Wherever a method is named below, the value is a machine-learned estimate of what it would give, not a calculation or measurement. Some random noise has been added.

For the complex binding energy (neutral pair from neutral constituents, positive means attraction) of C substituting for O neighboring interstitial Nb in monoclinic hafnium dioxide (P21/c, no. 14), estimated HSE06 yields about 6.22 eV.
Turning to the C_i-F_i complex in hexagonal boron nitride, the estimated HSE06 binding energy (positive if they attract) (between neutral defects) amounts to 2.7 eV.
Estimated HSE06 predicts the association energy for neutral defects (energy cost of separating the pair) for a vacancy of B next to Bi on N's site in h-BN (P63/mmc) to be about 8.3 eV.
Applied to a Sb–Cl defect pair (Sb_O–Cl_O) in tetragonal SrTiO₃, estimated HSE06 gives the binding energy (positive if they attract) (between neutral defects) as 1.93 eV.
The estimated HSE06 number for the defect-pair binding energy of the nearest-neighbour pair of a single nickel adatom and an added fluorine atom on top of the layer in single-layer WS2 (remark: all defects neutral) is about 3.9 eV.
Question: For substitutional Bi on the P site next to an interstitial B atom in zinc-blende indium phosphide (F-43m), what is the complex binding energy (neutral defects, positive = bound) in estimated HSE06? Answer: about 0.2 eV.
The estimated HSE06 functional places the E_bind (isolated defects minus complex) for neutral pair from neutral constituents for the lithium–oxygen complex (Li_{Cu}–O_{i}) in cuprite cuprous oxide at 0.6 eV.
The estimated HSE06 result for the E_bind for neutral pair from neutral constituents (energy released on pairing) of N(Te)-Pd(i) in CdTe is about 1.2 eV.
